* Fm-3m SrF2(110) on F-43m TiPtGe(110): ML-r2SCAN+rVV10 with HSE06 band edges hole barrier from SrF2 into TiPtGe -6.21 eV
* trigonal Ge2Sb2Te5(0001)/cubic CdTe(110) interface, coincidence cell 2: ML-r2SCAN+rVV10 with HSE06 band edges hole barrier from Ge2Sb2Te5 into CdTe 0.70 eV
* cubic CdS(110)/tetragonal BaS3(001) interface: ML-r2SCAN+rVV10 with HSE06 band edges hole barrier from CdS into BaS3 -0.01 eV
* Cmce FeSi2(201) on R3m GeTe(11-20): ML-r2SCAN+rVV10 with HSE06 band edges hole barrier from FeSi2 into GeTe -0.44 eV